Neural-network predictions for known or invented materials (not first-principles results):

When Cs22 F10 H4 N4 O2 (space group No. 21) is calculated with ML-r2SCAN+rVV10 shifted to the HSE06 gap, the long-wavelength birefringence is 0.0263.

When Ir1 Mo4 Ta5 (space group No. 123) is calculated with ML-r2SCAN, the interband contribution to ε2 at 5 eV is 17.8.

When Be1 Cl5 Tl3 (space group No. 140) is calculated with ML-r2SCAN + spin-orbit coupling, the energy separation of the spin-split valence bands is 0.00 meV.

We ran ML-r2SCAN+U on Cu1 F5 Mn1 (space group No. 2) and found that its estimated logarithmic volume derivative of the minimum direct bandgap is 0.60 eV.

When Ga2 K4 Sb3 Si1 U2 (space group No. 164) is calculated with ML-r2SCAN+rVV10, the longitudinal sound velocity is 3.13 km s⁻¹.

We ran ML-r2SCAN+rVV10 on As1 Ba2 Te1 (space group No. 63) and found that its cohesive energy is 4.11 eV/atom.

When Al1 Mo1 Ni1 (space group No. 38) is calculated with ML-r2SCAN, the DOS(EF) is 0.600 per eV per atom.

When F9 Na1 O3 Ti1 Tl4 W1 (space group No. 6) is calculated with ML-r2SCAN, the estimated band gap with SOC is 3.33 eV.